formula; symmetry; functional; interband ε2 (2 eV)
Zr12Ti2Nb20Al3Pt; P4/mmm; ML-DFT (r2SCAN); 19.8